Machine-learning estimates, not calculations

HfO2 in Pca21, Te migration by the vacancy mechanism, polar orthorhombic, on O's site, paired with a vacancy of O, charge 0; ML-estimated r2SCAN; migration barrier: 3.03 eV
cubic Y2O3 in Ia-3, Ba on Y's site next to Mn on Y's site; ML-estimated HSE06; Eb (positive = bound) for (Ba_Y–Mn_Y)^2- from Ba_Y^- + Mn_Y^-: 0.06 eV
monoclinic zirconium oxide, nitrogen interstitial migration, q=-1; ML-estimated r2SCAN; migration barrier: 2.12 eV
beta-gallia, pair made of a carbon-on-oxygen substitution and a lanthanum-on-gallium substitution; estimated HSE06 (remark: shallow levels aren't counted); Ec − ε(2-/-): 0.23 eV